The following values are all machine-learning estimates of the named functional's results, rather than calculations or measurements. Some random noise has been added.

ML-estimated HSE06 | the defect in germanium made by adding an interstitial Ni atom to a cluster of one Be substituted next to a vacancy | trap binding energy (last interstitial only, all species neutral, positive if trapped) | 2.7 eV
Entry for the Zr_i defect adjacent to the Pd interstitial in SiGe, ordered as zinc blende (the real alloy is random): ML-estimated HSE06 binding energy (cost of moving the two defects far apart, all species neutral) = 1.06 eV.
Using ML-estimated HSE06, we find that the defect-pair binding energy (all species neutral, positive for attraction) for an interstitial O atom directly beside the Cu interstitial in θ-Al2O3 is about 2.6 eV.
Evaluating the film-substrate work of separation (including relaxation, with the impurity remaining on the surface where it is more stable) for the Re(0001)-on-TiO2(101) (rutile structure) interface carrying H at a coverage of 0.20 ML (remark: not checked against measurements) with ML-estimated r2SCAN gives 1.4 J/m².
Modelling a vacancy on the Si sublattice directly beside Re at a site normally held by Si in zircon, ZrSiO4 with ML-estimated HSE06, one finds that the pairing energy (isolated neutral defects minus neutral pair, positive if bound) is about 6.7 eV.
[ML-estimated r2SCAN] The interfacial segregation energy for interstitial Sc at the plane of contact between K (bcc) and Si(001) (remark: an idealized interface) is -1.6 eV.
Applied to Pt at an interstitial site directly beside the Mn_i defect in SiGe, ML-estimated HSE06 gives the binding energy (separated minus paired, all defects neutral) as about 0.6 eV.
The predicted segregation energy (dopant energy at the best interface site minus that inside the semiconductor) for a single Cl interstitial at the interface between Hf3Si2 and Ge(111) (remark: an idealized interface), using ML-estimated r2SCAN, is -3.8 eV.
With ML-estimated r2SCAN, the dopant segregation energy (positive if the dopant prefers the semiconductor interior to every interface site) for a single Sb atom replacing Si at the boundary between Si(111) and a film of Ti3Rh5 (remark: an idealized interface) is about -0.7 eV.
ML-estimated r2SCAN | the V3Ge/Si(110) heterointerface hosting the Bi_Si substitutional defect (remark: an idealized interface) | dopant segregation energy | -0.9 eV
The ML-estimated HSE06 functional places the association energy (energy released on pairing, with all species neutral) for a vacancy left by a missing O atom and substitutional Si on the O site on neighbouring sites in bixbyite Sc2O3 at 4.0 eV.
